# Predictions of a model fitted to DFT (not first-principles results)

compound & space group & method & bare plasma frequency ω_pl [eV] \\
\hline
Ca-Mn-Zn-Ga compound Ca2Mn4Zn3Ga & P-4m2 & ML-r2SCAN & 2.70 \\
Y2Pd8Sb & P4/mmm & ML-r2SCAN & 3.46 \\
Sn-Co-Cr compound Sn2Co2Cr & P4/mbm & ML-r2SCAN & 2.50 \\
Ni3Sn(AsO4)4 & Pm & ML-r2SCAN+U & 0.28 \\
LaAsPAu2 & P4/mmm & ML-r2SCAN & 4.57 \\
Zn-Ni-Co compound Zn6Ni5Co & Cmmm & ML-r2SCAN & 4.68 \\
La3Mg3Fe15Si2Sn3Pd27 & P-62m & ML-r2SCAN & 2.81 \\
MnFe4RhN2 (manganese iron rhodium nitride) & C2/m & ML-r2SCAN & 2.77 \\
Pd-Pt-V compound Pd2PtV5 & I4/mmm & ML-r2SCAN & 3.11 \\
Ba6Ca18Al2Zn9Ag3 & R3 & ML-r2SCAN & 1.53 \\
SrCa3Sc2Ni3Sn5 & P-1 & ML-r2SCAN & 2.18 \\
Pd-Zn compound Pd3Zn2 & Ibam & ML-r2SCAN & 5.54 \\
Cu2SiSnSb2 & Cmc21 & ML-r2SCAN & 2.40 \\
Sn2FeGa & Cmmm & ML-r2SCAN & 4.02 \\
Co-Ni-Sn compound CoNi9Sn2 & P4/mmm & ML-r2SCAN & 2.82 \\
V4Co2N3 (vanadium cobalt nitride) & Fm-3m & ML-r2SCAN & 2.27 \\